Surrogate-model predictions

Compound & Symmetry & Case & Method & Remark & Result \\
\hline
β-Si3N4 & - & Be_Si substitution paired with the Si vacancy & ML-predicted HSE06 & shallow levels aren't counted & position of the -5/-6 level above the VBM 4.27 eV \\
diamond cubic Si & Fd-3m & C on Si's site next to interstitial Mn & ML-HSE06 & - & binding energy with the Fermi level at the valence band's top -0.09 eV \\
cubic BN & - & Fe on B's site next to Sb on B's site & estimated HSE06 & shallow levels aren't counted & energy of the +2/+1 transition above the valence band top 2.44 eV \\
4H-SiC & P63mc & In_C substitution beside a B atom occupying a Si site & ML-estimated HSE06 & shallow levels aren't counted & distance of the 0/-1 level below the conduction band 1.44 eV \\
2H-WS2 & - & nearest-neighbor pair of an O atom occupying a S site and Be in place of one W atom & surrogate HSE06 & - & defect-pair binding energy for Be_W(0) + O_S(0) → Be_W–O_S(0) 0.38 eV \\
HfZrO4 & Pc & nearest-neighbour configuration of Ge occupying one Zr site and Be occupying one Zr site, an ordered alloy & surrogate HSE06 & - & binding energy (Fermi level at the conduction band's bottom) 0.01 eV \\
ZrO2 & P42/nmc & Nb migration by the interstitial mechanism, tetragonal, charge +5 & ML-predicted r2SCAN & - & kinetic barrier to long-range diffusion 2.9 eV \\
monoclinic HfO2 & - & Y_Hf-V_Hf complex & surrogate HSE06 & shallow levels aren't counted & position of the -1/-3 level above the VBM 2.16 eV \\